ML-r2SCAN+rVV10 gives As32 Cr1 Ga16 V7 (C2/m) a G of 44.0 GPa.

ML-r2SCAN gives Ga1 Sc4 W1 (P6322) a G of 43.6 GPa.

ML-r2SCAN+rVV10 gives Mg1 Na2 Pa1 Se4 (P2/m) a G of 26.5 GPa.

ML-r2SCAN predicts that C6 La1 Te1 (R3c) has a G of 24.2 GPa.

ML-r2SCAN+rVV10 gives the (1 0 -1) facet of Br18 Ce1 Cs6 Pb5 (P1) a γ_surf of 0.22 J m⁻².

ML-r2SCAN gives the (0 1 0) facet of Fe1 Ni1 Sr2 Zn4 (Amm2) a work function of 3.11 eV.

ML-r2SCAN+rVV10 gives a-B2O3-Al2O3-MgO (30.5 mol% MgO and 22 mol% Al2O3, balance B2O3) (remark: a learned potential made the glass) a tensile modulus of 71 GPa.

ML-r2SCAN predicts that Fe1 Ni1 Ta2 (Pmma) has a predicted bandgap of 0.00 eV.

ML-r2SCAN+rVV10 gives a-Hf0.44Sc0.31Al0.25OxNy (N/(N+O) = 0.23) (remark: a learned potential made the glass) a tensile modulus of 153 GPa.

ML-r2SCAN+D4 predicts that As18 La1 Sb9 Y2 (P21) has a predicted bandgap of 0.28 eV.

ML-r2SCAN gives Ca1 S4 Sc2 (Pnma) a static relative permittivity of 18.2.

ML-r2SCAN predicts that Cs1 F6 Te1 Tl1 (P1) has a predicted bandgap of 4.70 eV.

ML-r2SCAN predicts that Hf3 N4 S4 Ti1 Zr3 (P-6m2) has a Drude plasma frequency of 2.18 eV.

ML-r2SCAN+U gives the (100) surface of K2MgCoF6 (P1) (from the bulk band edges) an ionization energy of 5.37 eV.

ML-r2SCAN+rVV10 gives the Nb(110)/SnO2(100) interface (remark: this method failed a lab check) an interfacial cleavage energy of 4.34 J m⁻².

ML-r2SCAN+rVV10 gives CsZn3Pb2Bi3 (P-3m1) a predicted bandgap of 0.00 eV.